Estimates, from a fitted model

# ML-estimated band-gap energy [eV]; ML-estimated θ_D [K]
Ga₄GeC₄ [P6₃mc] is 1.88 520
Y8Sb2Se15 is 1.32 240
La₄GaSbS₉ [Aea2] is 2.35 270
Ge₀.₂Te₀.₀₆Pb₀.₈Se₀.₉₄ is 0.38 170
V₃FePb₅O₁₄ is 1.89 260
In0.95Sc0.05I3O9 [P63] is 4.02 230
Cs₉Bi₁₃S₂₄ is 1.31 160
ordered K₁.₅Li₀.₅MoO₄ is 4.55 280
Rb₁.₇₅Cs₀.₂₅SiAs₂ is 1.55 160
Ba₃Cr₂S₀.₀₅W₀.₉₅O₉ is 1.90 440
BaSi2Se5 [Pccn] is 2.97 200
CrErSe3 is 0.64 260
Tl3AlS3 is 1.88 140
NaYGeS4 is 3.08 270
TaAgC3O9 is 3.67 290
Cu₁.₂₇Ag₀.₇₃ZnSnS₄ is 1.53 280
Mg₀.₀₃Zn₀.₉₇ZrAs₂ is 0.72 300
KGaSnO4 is 4.03 340
Tm₂V₂Sn₃O₁₁ is 1.57 420
Lu(GaS₂)₃ is 2.95 280
RbLiZrMoSe₅ is 1.05 200
Yb₀.₉Mn₀.₁O is 0.55 350
YNbPb2O6 is 3.06 320
Ba₁.₉₄Mg₀.₀₆YbTaO₆ is 4.05 390